Calculated results with some random noise added

We ran approximate DFT-r2SCAN on In migration by the interstitial mechanism in Al2O3 [R-3c] (corundum, charge +1) and found that its migration barrier (along [0 0 1]) is 1.78 eV.

When the Ga–vacancy pair moving on the Sn sublattice in rutile O2Sn [P4_2/mnm] (net charge -5) is calculated with approximate DFT-HSE06 (remark: r2SCAN's barrier changed by -0.32 eV from the smaller supercell to the larger, so it may not be converged in the cell's size; The guest and the vacancy have formal charges of one sign, so they may repel, and be kept together only by the definition), the migration barrier (along [0 0 1]) is 2.11 eV.

When W migration by the vacancy mechanism in TiO2 [P42/mnm] (rutile, on Ti's site, paired with a vacancy of Ti, charge -2) is calculated with approximate DFT-r2SCAN, the migration barrier (along [0 0 1]) is 2.56 eV.

We ran approximate DFT-r2SCAN on interstitial Ga diffusion in bixbyite O3Y2 [Ia-3] (singly positive) and found that its migration barrier (in all three dimensions) is 0.32 eV.